ML-r²SCAN gives NbZnGaCoF12 [F-43m] (at 300 K) a frequency below which heat is carried (50%) of 57.1 cm-1. ML-r2SCAN+U predicts that monoclinic MnAl₄O₈ [C2/m] (at a temperature of 300 K) has a frequency below which heat is carried (50%) of 128 cm-1. ML-r2SCAN+U+rVV10 gives FrMnBr3 [P63/mmc] (at 300 K) a frequency below which heat is carried (50%) of 34.6 cm-1. ML-r²SCAN gives orthorhombic Na₂YF₅ [Immm] (at a temperature of 300 K) a frequency below which heat is carried (50%) of 66.2 cm-1. ML-r²SCAN predicts that CuScCr4O8 [P21/m] (at 300 K) has a frequency below which heat is carried (50%) of 77.0 cm-1. ML-r2SCAN+rVV10 predicts that trigonal InSiS₃ [P3̄1m] (at a temperature of 300 K) has a frequency below which heat is carried (50%) of 39.9 cm-1. ML-r²SCAN gives triclinic C₁₂H₁₂BIN₂O₃ [P1̄] (at a temperature of 300 K) a frequency below which heat is carried (50%) of 43.2 cm-1. ML-r²SCAN gives LiGeON [Pca21] (at 300 K) a frequency below which heat is carried (50%) of 82.0 cm-1. ML-r2SCAN+rVV10 predicts that KGdO2 [R-3m] (at 300 K) has a frequency below which heat is carried (50%) of 81.6 cm-1. ML-r²SCAN gives YSc(PO4)2 [I-4m2] (at 300 K) a frequency below which heat is carried (50%) of 94 cm-1. ML-r2SCAN+U gives SrCaFe2Pd2Se8O24 [Cm] (at 300 K) a frequency below which heat is carried (50%) of 37.6 cm-1. ML-r2SCAN+U predicts that monoclinic RbLaCoWO₆ [P2₁] (at a temperature of 300 K) has a frequency below which heat is carried (50%) of 48.9 cm-1. ML-r²SCAN predicts that tetragonal AgLi₂NbS₄ [P4̄2m] (at a temperature of 300 K) has a frequency below which heat is carried (50%) of 28.1 cm-1. ML-r2SCAN+rVV10 predicts that W2Te2SeS [P21] (at 300 K) has a frequency below which heat is carried (50%) of 50.8 cm-1. ML-r²SCAN predicts that tetragonal Mg₂Zn₃SeS₄ [I4̄m2] (at a temperature of 300 K) has a frequency below which heat is carried (50%) of 48.5 cm-1. ML-r²SCAN predicts that orthorhombic Li₂ZnGeSe₂S₂ [Fmm2] (at a temperature of 300 K) has a frequency below which heat is carried (50%) of 42.0 cm-1.